This document contains no calculations or measurements, only machine-learned estimates of what each named method would give. Some random noise has been added.

Our ML-predicted r2SCAN estimate of the relaxed adhesion energy (work per area to split the interface, minimized over which surface keeps the impurity) for the TiN(001)-on-BaO-ended cubic perovskite-type BaTiO3(001) interface carrying Mn at an areal density of 5.0 nm^-2 (remark: not checked against measurements) is 1.0 J/m2.
When K(110) on Co2Si-type Ni2Si(100) with B at a coverage of 2.17 ML between them (remark: not checked against measurements) is treated with ML-predicted r2SCAN, the relaxed work of adhesion is 1.33 J/m2.
For the Au(111)/B-ended rhenium diboride-type ReB2(0001) boundary decorated with C impurities at 3.9e14 cm⁻² (remark: not checked against measurements), the ML-predicted r2SCAN relaxed work of separation is 0.46 J/m2.
We consider the Cu(111)-on-Cu2O(111) (cuprite structure) interface carrying Ti at an areal density of 9.7 nm^-2 (remark: not checked against measurements), for which the ML-predicted r2SCAN relaxed separation work is about 1.9 J/m².
